| formula | symmetry | theory | remark | result |
|---|---|---|---|---|
| BaY on an amorphous Al2O3 substrate | - | ML-r²SCAN | a learned potential made the glass; this method failed a lab check | effective work function 3.25 eV |
| amorphous Si57H29N14 (2.176 g/cm3) | - | ML-r2SCAN+rVV10 | a learned potential made the glass | formation energy -0.09 eV/atom |
| Fm-3m Na2S(110) on P63/mmc BaNiO3(10-10) | - | ML-r2SCAN+rVV10 with HSE06 band edges | - | hole barrier from Na2S into BaNiO3 1.37 eV |
| CsMgCrF6 | P312 | ML-r2SCAN+U+rVV10 and HSE06 | - | clamped-ion dielectric permittivity ε(∞) 2.02 |
| monolayer SnS on AuIn2(111) | - | ML-r2SCAN+rVV10 with HSE06 band edges | this method failed a lab check | n-type Schottky barrier height 0.83 eV |
| La4Sb3TePd8 | P-3m1, no. 164 | ML-r²SCAN | - | plasma energy 2.84 eV |
| Y2UO6 | P321, no. 150 | ML-HSE06 | - | estimated E_gap 3.76 eV |
| In0.8125Ga0.1875As/Zn0.6875Cd0.3125Se0.8125Te0.1875 heterojunction, strained to InP (001) | - | ML-HSE06 with spin–orbit coupling | this method failed a lab check | electron barrier from In0.8125Ga0.1875As into Zn0.6875Cd0.3125Se0.8125Te0.1875 0.58 eV |